# Approximate values from a learned model for known or invented materials (not first-principles results)

crystal & symmetry & theory & free-carrier plasma energy without interband screening [eV] \\
\hline
Y$_2$Au$_2$Sn$_3$ & Cmcm & ML-r²SCAN & 3.0 \\
MoIr$_3$Sn$_2$ & P$\bar{6}$2m & ML-r²SCAN & 3.8 \\
Zn$_4$Al$_{13}$ & C2/m & ML-r²SCAN & 10.0 \\
CaCu$_5$Si$_2$Ni$_3$Ir$_8$Pd & Pm & ML-r²SCAN & 3.1 \\
In$_4$Mg$_3$ & I4/mmm & ML-r²SCAN & 7.9 \\
BaCr5 & Cmmm & ML-r2SCAN+rVV10 & 2.4 \\
La$_4$IrGa$_3$ & Pmm2 & ML-r²SCAN & 2.5 \\
CaCoRhB$_2$ & I$\bar{4}$m2 & ML-r²SCAN & 2.0 \\
Sn$_2$AlSi$_3$ & C2/m & ML-r²SCAN & 2.9 \\
Sr2Pt3Ge & Pmm2 & ML-r²SCAN & 4.0 \\
Au$_2$InSn$_3$ & Ibam & ML-r²SCAN & 5.7 \\
MoZn$_2$C & Pmma & ML-r²SCAN & 4.5 \\
CuNi$_{12}$Pt$_{16}$ & R32 & ML-r²SCAN & 4.4 \\
Ge$_2$ZrIn & Fm$\bar{3}$m & ML-r²SCAN & 5.8 \\
BaNiIn & Pnma & ML-r²SCAN & 2.9 \\
La$_2$Yb$_2$FeAuC$_4$ & Pnnm & ML-r²SCAN & 1.5 \\